# Properties predicted by machine learning for possibly hypothetical materials (not first-principles results)

Ba3Sr4In4 [P-1] by ML-r2SCAN → reflectance (633 nm) 52.3 %
ordered Sr0.5Ca0.5ScSe2 [P2/m] by ML-r2SCAN+rVV10 → reflectance (633 nm) 12.5 %
Ta6Re3IrW2 [I-42d] by ML-r2SCAN → reflectance (633 nm) 57.9 %
Ti4CrPd3 [P-6m2] by ML-r2SCAN → reflectance (633 nm) 56.1 %
Sr5Ga5Ge6Rh3 [Immm] by ML-r2SCAN → reflectance (633 nm) 49.5 %
WLu3 [P-1] by ML-r2SCAN → reflectance (633 nm) 52.0 %
Mn2FeRh4Sb [Pmmn] by ML-r2SCAN → reflectance (633 nm) 53.0 %
Hf2Nb5Ni7 [Fm-3m] by ML-r2SCAN → reflectance (633 nm) 55.9 %
BaMg6Bi4 [I4/mmm] by ML-r2SCAN+rVV10 → reflectance (633 nm) 46.0 %
In2CrAl [I4/mmm] by ML-r2SCAN → reflectance (633 nm) 64.7 %
Ag2Zr5 [C2/c] by ML-r2SCAN → reflectance (633 nm) 59.6 %
La3TiIn2 [P-3m1] by ML-r2SCAN → reflectance (633 nm) 56.5 %